This document contains no calculations or measurements, only machine-learned estimates of what each named method would give. Some random noise has been added.

The ML-r2SCAN value of the bulk-to-interface segregation energy for ScNiSi on Si(001) with one H atom in an interstitial position at the interface (remark: an idealized interface) is -1.0 eV.
The ML-r2SCAN segregation energy per dopant atom for the Na_i defect where amorphous Ga2O3 meets Si3Ge(001) (remark: an idealized interface; a learned potential made the glass) is -4.01 eV.
Based on ML-r2SCAN, the best-site segregation energy (interface minus semiconductor interior) for interstitial Cu at the interface between Mo and Ge(001) (remark: an idealized interface) is estimated at -1.3 eV.
If ML-r2SCAN is used for a single vanadium interstitial at the interface that Si(111) forms with Mg2La (remark: an idealized interface), the resulting segregation energy (final minus initial energy as the dopant leaves the semiconductor interior for the best interface site) is -2.1 eV.
In the ML-r2SCAN description of the amorphous Al0.8Y0.2O1.5/Ge(001) heterointerface hosting Si substituting for Ge (remark: an idealized interface; a learned potential made the glass), the bulk-to-interface transfer energy (dopant energy at the best interface site minus that in the semiconductor) is -1.8 eV.
Here the bulk-to-interface transfer energy (dopant energy at the best interface site minus that in the semiconductor) for an extra Pt atom between lattice sites at the Si(001) face beneath a layer of RhSi (FeSi type) (remark: an idealized interface) is given by ML-r2SCAN as about -2.3 eV.
With ML-r2SCAN, the interfacial segregation energy (energy at the preferred interface site, taking the semiconductor interior as zero) for a single Se atom replacing Si at the interface of RhSb on Si(001) (remark: an idealized interface) is -2.23 eV.
We consider a substitutional Be atom at the interface of SiGe(001) with an overlayer of Rh2Si (remark: an idealized interface), for which the ML-r2SCAN dopant segregation energy (best interface site relative to the semiconductor interior, negative if the interface is preferred) is -1.0 eV.
This section concerns the Al_Ge substitutional defect at an interface site in the Yb (fcc)/Ge(110) stack (remark: an idealized interface), whose best-site segregation energy in ML-r2SCAN is about -1.16 eV.
For the bulk-to-interface transfer energy (dopant energy at the best interface site minus that in the semiconductor) of the CoSi (FeSi type)/SiGe(001) interface with the Se-on-Si substitution (remark: an idealized interface), ML-r2SCAN yields -2.08 eV.
ML-r2SCAN | a substitutional Ga atom at the interface that Ge(110) forms with MoSi2 (remark: an idealized interface) | energy of segregation (dopant at the optimal interface site minus dopant in the semiconductor) | -0.3 eV
We consider an interface between Fe3Si and SiGe(110) containing one Zr atom in an interstitial position (remark: an idealized interface), for which the ML-r2SCAN minimum segregation energy (interface minus semiconductor interior, at the most favourable site) is -2.5 eV.
The segregation energy (final minus initial energy as the dopant leaves the semiconductor interior for the best interface site) that ML-r2SCAN assigns to a single C interstitial at an interface site in the Ni3Ge/Si(111) stack (remark: an idealized interface) is -2.2 eV.
In the ML-r2SCAN description of Hf5Si3 on Ge(001) with one Co atom in an interstitial position at the interface (remark: an idealized interface), the interfacial segregation energy (energy at the preferred interface site, taking the semiconductor interior as zero) is -2.0 eV.
The entry for Mn at an interstitial site at the interface of Si(111) with an overlayer of PdGe (remark: an idealized interface) records the ML-r2SCAN segregation energy as -1.4 eV.
In the ML-r2SCAN description of substitutional Be on the Si site located at the Si(111)/Zr5Si3 boundary (remark: an idealized interface), the interface segregation energy (lowest-energy interface site minus semiconductor bulk site) is -1.7 eV.
